Rough figures, taken from calculations and perturbed at random.

If you need the VBO (WSe₂ relative to InOBr) for InOBr on WSe2 (remark: this method failed a lab check: barrier for holes), approximate r2SCAN+rVV10 with HSE06 band edges gives 2.73 eV.
Note on a MoTeSe/Mo₀.₅W₀.₅Te₂ heterobilayer (remark: this method failed a lab check: barrier for holes): VBO (Mo₀.₅W₀.₅Te₂ relative to MoTeSe) with approximate r2SCAN+rVV10 with HSE06 band edges is 0.9 eV.
As for a CH/tin monosulfide heterobilayer (remark: this method failed a lab check: barrier for holes), the VBO (SnS relative to CH) with approximate r2SCAN+rVV10 with HSE06 band edges comes out at about 0.3 eV.
Applied to a germanium diiodide/gallium(II) sulfide heterobilayer (remark: this method failed a lab check: barrier for holes), approximate r2SCAN+rVV10 with HSE06 band edges gives the VBO (GaS relative to GeI₂) as -0.98 eV.
The approximate r2SCAN+rVV10 with HSE06 band edges value of the VBO (MoSSe relative to GeH) for GeH on MoSSe (remark: this method failed a lab check: barrier for holes) is about -0.9 eV.
In approximate r2SCAN+rVV10 with HSE06 band edges, the VBO (ZrS₂ relative to Mo₀.₂₅W₀.₇₅Te₂) associated with a Mo₀.₂₅W₀.₇₅Te₂/zirconium disulfide heterobilayer (remark: unreliable, as it has next to no gap; this method failed a lab check: barrier for holes) is about -2.4 eV.
Checked the approximate r2SCAN+rVV10 with HSE06 band edges VBO (PtTeSe relative to WSeS) for WSeS on PtTeSe (remark: this method failed a lab check: barrier for holes) and got about 0.23 eV.
System: a gallium(II) sulfide/Mo₀.₇₅W₀.₂₅S₂ heterobilayer (remark: this method failed a lab check: barrier for holes); functional: approximate r2SCAN+rVV10 with HSE06 band edges; VBO (Mo₀.₇₅W₀.₂₅S₂ relative to GaS): 0.56 eV.
Approximate r2SCAN+rVV10 with HSE06 band edges VBO (Bi₂Te₂Se relative to PbI₂) for a lead iodide/Bi₂Te₂Se heterobilayer (remark: this method failed a lab check: barrier for holes): about 1.0 eV.
The approximate r2SCAN+rVV10 with HSE06 band edges VBO (PtTeSe relative to WSeTe) for a WSeTe/PtTeSe heterobilayer (remark: unreliable, as it has next to no gap; this method failed a lab check: barrier for holes) is about -0.7 eV.
